Machine-learning estimates, not calculations

formula, space group, case, functional, remark, result
4H-SiC, -, "migration of the Fe_C–V_C pair, q=-2", ML-predicted r2SCAN, -, migration barrier 4.28 eV
bixbyite Sc2O3, -, tin–chlorine defect pair (Sn_Sc–Cl_i), ML-predicted HSE06, shallow levels aren't counted, transition level (0/2−) above E_v 4.51 eV
HfZrO4, #7, "hafnium–lanthanum defect pair (Hf_O–La_Zr), ordered alloy", ML-estimated HSE06, shallow levels aren't counted, double acceptor level (−/2−) above E_v 4.94 eV
3C-GaP, -, nitrogen–rhenium defect pair (N_P–Re_Ga), ML-HSE06, -, E_bind for N_P[0] + Re_Ga[2+] -> (N_P–Re_Ga)[2+] (energy released on pairing) 0.01 eV